# Neural-network predictions for known or invented materials

ML-DFT-r2SCAN run on Hf2GaTeAu10(113) surface [#123] finished: WF = 4.72 eV
ML-DFT-r2SCAN run on intermetallic LaPd2Al2(100) surface [#129] finished: WF = 3.85 eV
ML-DFT-r2SCAN run on PtAgZn2 [Fm-3m], (110) surface finished: WF = 4.74 eV
ML-DFT-r2SCAN run on intermetallic Ti2TlCu2(010) surface [#71] finished: WF = 4.38 eV
ML-r2SCAN+rVV10 run on CuAsSe [Pnma], (201) surface finished: WF = 5.04 eV
ML-DFT-r2SCAN run on strontium calcium indium germanide (SrCa2In2Ge) [#63], (100) face finished: WF = 3.19 eV
ML-DFT-r2SCAN run on Ca4Bi2N [I4/mmm], (001) surface finished: WF = 3.81 eV
ML-DFT-r2SCAN run on intermetallic Li2Pt3Cu2(120) surface [#72] finished: WF = 4.15 eV
ML-DFT-r2SCAN run on samarium fluoride (SmF) [#62], (001) face finished: WF = 2.83 eV
ML-DFT-r2SCAN run on AgRhSi [Pnma], (101) surface finished: WF = 4.49 eV
ML-DFT-r2SCAN run on intermetallic LaScPt(012) surface [#62] finished: WF = 2.84 eV
ML-DFT-r2SCAN run on cobalt beryllium silicide (Co6BeSi12) [#25], (100) face finished: WF = 4.92 eV
ML-DFT-r2SCAN run on Sr4La4Tl3Ag2Pd4(001) surface [#109] finished: WF = 2.83 eV
ML-DFT-r2SCAN run on tantalum tin carbide (Ta3SnC) [#63], (010) face finished: WF = 4.57 eV
ML-DFT-r2SCAN run on Co16Ni28PtRh3 [Cmc21], (010) surface finished: WF = 4.83 eV
ML-DFT-PBEsol run on Zr3Os3SiP2(10-11) surface [#189] finished: WF = 3.95 eV
ML-DFT-r2SCAN run on potassium copper germanide (KCu4Ge4) [#62], (001) face finished: WF = 2.99 eV
ML-DFT-PBEsol run on Mg4Ag4Ga3 [C2/m], (310) surface finished: WF = 4.09 eV
ML-DFT-r2SCAN run on magnesium uranium nickel germanide (Mg2UNi4Ge8) [#63], (101) face finished: WF = 4.25 eV
ML-DFT-r2SCAN run on rhodium tungsten oxide (Rh2WO6) [#136], (001) face finished: WF = 4.55 eV
ML-DFT-r2SCAN run on ordered Ta0.25Nb0.75(211) surface [#223] finished: WF = 3.87 eV
ML-DFT-r2SCAN run on HfCo2In [P63/mmc], (10-12) surface finished: WF = 4.08 eV
ML-r2SCAN+rVV10 run on intermetallic CaNi(10-12) surface [#194] finished: WF = 2.95 eV
ML-DFT-r2SCAN run on holmium nickel silicide (HoNi10Si2) [#129], (001) face finished: WF = 3.87 eV